Estimated by a model fitted to DFT

When a nearest-neighbor Sc_Y–P_O pair in cubic yttria is calculated with surrogate HSE06 (remark: shallow levels aren't counted), the acceptor ionization energy (1−/0) is 2.82 eV.
We ran ML-predicted HSE06 on a nearest-neighbor Ni_i–V_Hf pair in baddeleyite-type hafnia (remark: shallow levels aren't counted) and found that its (3−/2−) CTL above the VBM is 3.48 eV.
When a nearest-neighbor O_i–Pd_Si pair in silicon is calculated with ML-HSE06 (remark: shallow levels aren't counted), the acceptor ionization energy (1−/0) is 0.94 eV.
We ran estimated HSE06 on S on O's site next to Te on O's site in α-quartz SiO2 in P3221 (remark: shallow levels aren't counted) and found that its acceptor ionization energy (1−/0) is 7.2 eV.